ML-RPBE predicts that YGe(111) (P-1, #2) has an adsorption energy of OH by RPBE of -1.35 eV.

ML-DFT (r2SCAN) gives BaPdV2O8(10-12) (P-3, #147) an adsorption energy of HCOO by r2SCAN of -0.40 eV.

an ML model of the study of adsorption in HSE06+D4 (starting from r²SCAN's structures) gives the (10-10) surface of Li2PdSi (P63/mmc) an adsorption energy of H by HSE06+D4 of -0.48 eV.

an ML model of the study of adsorption in HSE06+D4 (starting from r²SCAN's structures) gives the (100) surface of VFePt2 (P4/mmm) an adsorption energy of H by HSE06+D4 of -0.82 eV.

ML-RPBE gives the (11-20) surface of CoNi6Cu2 (P-6m2) an adsorption energy of CO by RPBE of -1.62 eV.

an ML model of the study of adsorption in HSE06+D4 (starting from r²SCAN's structures) predicts that the (111) surface of Sr5Sn2O9 (P42/mnm) has an adsorption energy of H2O by HSE06+D4 of -1.30 eV.

ML-RPBE gives CaPd2Ge2(103) (I4/mmm, #139) an adsorption energy of N by RPBE of 0.42 eV.

ML-DFT (r2SCAN) gives Ga6MnLi4Cd2(001) (I4/mmm, #139) an adsorption energy of H by r2SCAN of 0.12 eV.

ML-RPBE predicts that the (010) surface of Sn5Sb4Se (Immm) has an adsorption energy of HCOO by RPBE of -0.43 eV.

ML-RPBE predicts that the (-111) surface of La5Mg2Ag3 (P1) has an adsorption energy of N by RPBE of -2.28 eV.

ML-RPBE gives copper(111) an adsorption energy of H by RPBE of -0.08 eV.

ML-RPBE gives Au2ZnAl(110) (Fm-3m, #225) an adsorption energy of C by RPBE of 3.86 eV.